# ML estimates for real and hypothetical materials (not calculations)

crystal & space group & theory & permittivity at 633 nm (ε2) \\
\hline
Ca$_4$ZnFe$_3$ & Pmm2 & ML-r2SCAN meta-GGA & 13.6 \\
Ca$_2$Sb$_4$IrRu$_2$Pt & P$\bar{3}$m1 & ML-r2SCAN meta-GGA & 14.9 \\
MgAg$_{10}$AsIr$_2$ & Cmce & ML-r2SCAN meta-GGA & 17.0 \\
BaLaIn$_{10}$Cu$_2$ & P4/mmm & ML-r2SCAN meta-GGA & 23.2 \\